Machine-learning estimates, not calculations

The interstitial Cr atom in the +4 charge state in quartz-type GeO2 was studied in estimated HSE06, where its migration barrier equals 1.02 eV.
Within ML-estimated HSE06, In on the Zn site paired with a Zn vacancy in the -1 charge state in ZnO (wurtzite) is found to have a migration energy of 1.26 eV.
A complex of Fe on the Al site and a N_O substitution in α-Al2O3 was studied in surrogate HSE06, where its E_B (neutral) equals 0.58 eV.
A nearest-neighbor pair of interstitial hydrogen and phosphorus replacing a zirconium atom in monoclinic ZrO2 in P21/c was studied in ML-estimated HSE06, where its binding energy (positive if they attract) (P_Zr(+1) + H_i(-1) → P_Zr–H_i(0)) equals 2.05 eV.
Within ML-estimated HSE06, As on C's site next to Bi on C's site in diamond is found to have a binding energy of the complex formed via As_C(0) + Bi_C(-1) → As_C–Bi_C(-1) of 0.87 eV.
Within ML-predicted HSE06, a chromium interstitial beside a silicon vacancy in diamond cubic Si in Fd-3m is found to have a binding energy for v_Si(-1) + Cr_i(+1) → v_Si–Cr_i(0) of 2.44 eV.
A single B atom replacing Al adjacent to Na occupying one Al site in wurtzite AlN was studied in ML-estimated HSE06, where its binding energy (Fermi level at mid-gap) equals 0.38 eV.
An extra Li atom between lattice sites with an interstitial H atom as its nearest neighbour in HfZrO4 in Pc (an ordered alloy) was studied in estimated HSE06 (remark: shallow levels aren't counted), where its ε(+2/0) referenced to the valence band edge equals 3.76 eV.
The interstitial Sn atom in charge state +4 in Y3Al5O12 in Ia-3d (garnet) was studied in ML-predicted r2SCAN, where its kinetic barrier to long-range diffusion equals 1.67 eV.
Within surrogate r2SCAN, migration of interstitial cobalt in GaAs in F-43m (zinc-blende, charge 0) is found to have a diffusion barrier of 0.32 eV.
The Ga_Al-V_Al complex in zinc-blende AlAs in F-43m was studied in ML-HSE06 (remark: shallow levels aren't counted), where its energy of the -2/-3 transition below the conduction band bottom equals 0.66 eV.
A Sc_Hf substitution beside Fe in place of one Hf atom in monoclinic HfO2 in P21/c was studied in ML-estimated HSE06 (remark: shallow levels aren't counted), where its (-1/-2) level measured from the valence band maximum equals 1.41 eV.
Mobile interstitial Ti with charge +2 in BAs (zinc-blende) was studied in estimated HSE06, where its migration barrier equals 2.58 eV.
Within surrogate HSE06, Na on Zn's site next to interstitial N in zinc-blende ZnTe is found to have a complex binding energy, Na_Zn(-1) + N_i(0) → Na_Zn–N_i(-1) of 0.32 eV.
Within ML-estimated HSE06, a nearest-neighbor pair of substitutional O on the Se sublattice and a Hf atom occupying a W site in 2H-WSe2 in P63/mmc is found to have a binding energy (positive if they attract) (Hf_W(-1) + O_Se(0) → Hf_W–O_Se(-1)) of 0.58 eV.
Migration of interstitial As in BeO in P63mc (wurtzite, charge +1) was studied in ML-estimated r2SCAN, where its hopping barrier for long-range diffusion equals 1.26 eV.
Within ML-estimated HSE06, N occupying one O site in the first coordination shell of Zn occupying one Y site in cubic Y2O3 (remark: shallow levels aren't counted) is found to have a (+1/-1) level measured from the valence band maximum of 2.45 eV.
The Pd interstitial [+2] in CaF2 (fluorite-type) was studied in ML-estimated HSE06, where its migration barrier equals 1.97 eV.
Within ML-HSE06, a complex of one S atom in place of a host O atom and S occupying one O site at nearest-neighbour separation in HfSiO4 in I41/amd (remark: shallow levels aren't counted) is found to have a transition level above valence band (+4/+2) of 1.03 eV.
Within ML-estimated HSE06, substitutional Y on the Ga site paired with the P-on-Ga substitution at nearest-neighbour distance in CuAu-I ordered InGaAs2 (an ordered alloy) is found to have a charge-conserving binding energy for P_Ga(+1) + Y_Ga(0) → P_Ga–Y_Ga(+1) of 0.18 eV.
Within ML-HSE06, a nearest-neighbor pair of a Li interstitial and F replacing a N atom in zinc-blende BN (remark: shallow levels aren't counted) is found to have a transition level below conduction band (+1/-1) of 1.49 eV.
Mg on Cu's site next to interstitial Mn in cuprite Cu2O was studied in estimated HSE06, where its pair binding energy at total charge 0 equals 1 eV.
Within estimated HSE06, Ge at a C site paired with a Si vacancy in 3C-SiC (remark: shallow levels aren't counted) is found to have a +1/0 charge-state transition energy above the VBM of 0.67 eV.
Within estimated HSE06, the Ge_Ga-Mg_In pair in crystalline InGaZnO4, with Ga and Zn ordered in rows (remark: shallow levels aren't counted) is found to have an energy of the +1/0 transition above the valence band top of 0.16 eV.
Within estimated HSE06, La on Ti's site next to interstitial Li in tetragonal SrTiO3 (remark: shallow levels aren't counted) is found to have a E(+2/+1) − E_VBM of 0.58 eV.
Within surrogate HSE06, the first-neighbour pair formed by a single Si atom replacing Sn and a single C interstitial in rutile SnO2 (remark: shallow levels aren't counted) is found to have a +2/0 ionization level above the VBM of 2.74 eV.
Within ML-predicted HSE06, Ag at a site normally held by Zn adjacent to the C_i defect in zinc-blende ZnS in F-43m is found to have a binding energy (attraction positive) for Ag_Zn(-1) + C_i(+1) → Ag_Zn–C_i(0) of 1.04 eV.
Within surrogate HSE06, the nearest-neighbour pair of Zr on the Sc sublattice and the Ga_Sc substitutional defect in cubic Sc2O3 in Ia-3 is found to have a binding energy of the pair in charge state +2 of -0.13 eV.
The Cd_Ge substitutional defect adjacent to an extra Be atom between lattice sites in zinc-blende SiGe in F-43m (an ordered alloy) was studied in ML-HSE06, where its binding energy (positive if they attract) (Fermi level at the valence band's top) equals 1.22 eV.
Within ML-r2SCAN, interstitially diffusing In in the +3 charge state in ZnSe (zinc-blende) is found to have an energy barrier for diffusion (excluding formation) of 1.29 eV.
A complex of the C_Si substitutional defect and N at an interstitial site at nearest-neighbour separation in α-quartz SiO2 was studied in surrogate HSE06 (remark: shallow levels aren't counted), where its thermodynamic +2/+1 level above the valence band equals 0.72 eV.
Si at a La site beside substitutional N on the O sublattice in hexagonal La2O3 in P-3m1 was studied in estimated HSE06, where its binding energy of the +3 complex equals 0.9 eV.